Estimated by a model fitted to DFT

cubic ZnSe(110) with a rhombohedral KTbS2(10-14) overlayer by ML-estimated r2SCAN+rVV10 -> work per unit area to separate the interface into two free surfaces 0.5 J/m²
Pm-3m RbMnF3(100) on Pm-3m RbGeI3(100) by ML-estimated r2SCAN+rVV10 -> work per unit area to separate the interface into two free surfaces 0.4 J/m²
Cmcm ScGe(010) on Im-3m Li(110) by ML-estimated r2SCAN+rVV10 -> work per unit area to separate the interface into two free surfaces 1.2 J/m²
cubic Si(111) with a monoclinic MoTe2(001) overlayer by ML-estimated r2SCAN+rVV10 (remark: this method failed a lab check: work of separation) -> work per unit area to separate the interface into two free surfaces 0.9 J/m²
cubic CeO2(111) with an orthorhombic Ag3AsS4(010) overlayer by ML-estimated r2SCAN+rVV10 -> work per unit area to separate the interface into two free surfaces 0.6 J/m²
tetragonal Zr2Si(211) with a hexagonal WC(10-10) overlayer by ML-estimated r2SCAN+rVV10 -> work per unit area to separate the interface into two free surfaces 4.7 J/m²
tetragonal Pr2O2Te(103) with a hexagonal Co(0001) overlayer by ML-estimated r2SCAN+rVV10 (remark: this method failed a lab check: work of separation) -> work per unit area to separate the interface into two free surfaces 1.7 J/m²
cubic HfO2(110) with a CuAu-I-type MnPt(110) overlayer by ML-estimated r2SCAN+rVV10 (remark: this method failed a lab check: work of separation) -> work per unit area to separate the interface into two free surfaces 1.7 J/m²
tetragonal CaMoO4(001) with an orthorhombic GeAsSe(001) overlayer by ML-estimated r2SCAN+rVV10 -> work per unit area to separate the interface into two free surfaces 0.4 J/m²
hexagonal Cd(0001) with a cubic YB12(111) overlayer by ML-estimated r2SCAN+rVV10 -> work per unit area to separate the interface into two free surfaces 1.4 J/m²
P63/mmc Ru(10-10) on Cmcm TaB(001) by ML-estimated r2SCAN+rVV10 -> work per unit area to separate the interface into two free surfaces 6.4 J/m²
orthorhombic LaRh(010) with a L12 TmIn3(100) overlayer by ML-estimated r2SCAN+rVV10 -> work per unit area to separate the interface into two free surfaces 1.9 J/m²
cubic ScAl3(111) with a cubic Pd3Sn(111) overlayer by ML-estimated r2SCAN+rVV10 -> work per unit area to separate the interface into two free surfaces 3.4 J/m²
cubic SrCl2(111) with a trigonal SrMg2Sb2(0001) overlayer by ML-estimated r2SCAN+rVV10 -> work per unit area to separate the interface into two free surfaces 0.7 J/m²
face-centered cubic Pt(110) with an antifluorite Ir2P(111) overlayer by ML-estimated r2SCAN+rVV10 -> work per unit area to separate the interface into two free surfaces 3.8 J/m²
cubic LaZn(100) with a TaN(10-11) [P-62m] overlayer by ML-estimated r2SCAN+rVV10 -> work per unit area to separate the interface into two free surfaces 2.7 J/m²
cubic BaO(100) with a hexagonal NbSe2(0001) overlayer by ML-estimated r2SCAN+rVV10 (remark: this method failed a lab check: work of separation) -> work per unit area to separate the interface into two free surfaces 0.6 J/m²
tetragonal BaWO4(001) with a cubic Fe(100) overlayer by ML-estimated r2SCAN+rVV10 (remark: this method failed a lab check: work of separation) -> work per unit area to separate the interface into two free surfaces 1 J/m²
Al(001)/rutile-structured GeO2(101) by ML-estimated r2SCAN+rVV10 (remark: this method failed a lab check: a work of adhesion's change between two substrates) -> reversible work per unit area to separate the interface into two free surfaces 2.7 J/m²
tetragonal ZnGeAs2(101) with a hexagonal PtSb(10-10) overlayer by ML-estimated r2SCAN+rVV10 (remark: this method failed a lab check: work of separation) -> work per unit area to separate the interface into two free surfaces 0.7 J/m²
B3 BeTe(110) with an orthorhombic Sc2Se3(001) overlayer by ML-estimated r2SCAN+rVV10 -> work per unit area to separate the interface into two free surfaces 1 J/m²
hexagonal CdS(11-20) with a face-centered cubic Pt(110) overlayer by ML-estimated r2SCAN+rVV10 (remark: this method failed a lab check: work of separation) -> work per unit area to separate the interface into two free surfaces 1.9 J/m²
cubic LiBr(100) with a tetragonal TaO2(110) overlayer by ML-estimated r2SCAN+rVV10 (remark: this method failed a lab check: work of separation) -> work per unit area to separate the interface into two free surfaces 0.9 J/m²
P-62m Pd2Si(0001) on P63/mmc Ti2AlC(0001) by ML-estimated r2SCAN+rVV10 -> work per unit area to separate the interface into two free surfaces 4.2 J/m²